Surrogate-model predictions

Task: estimate the ML-r²SCAN+rVV10 result for pyrite-type CuS₂ (100) with a cubic HfRu (100) overlayer.
Answer: work per unit area to separate the interface into two free surfaces 4.63 J/m2

Task: estimate the ML-r²SCAN+rVV10 result for tetragonal ZrSiS (001) with a tetragonal NbP (001) overlayer.
Answer: work per unit area to separate the interface into two free surfaces 2.42 J/m2

Task: estimate the ML-r²SCAN+rVV10 result for a Hf (0001)/SnO₂ (101) (rutile type) stack (remark: this method failed a lab check: a work of adhesion's change between two substrates).
Answer: reversible work per unit area to separate the interface into two free surfaces 6.22 J/m2

Q: What does ML-r²SCAN+rVV10 give for bcc W (111) with a C15 HfMo₂ (111) overlayer?
A: The work per unit area to separate the interface into two free surfaces is 5.52 J/m2.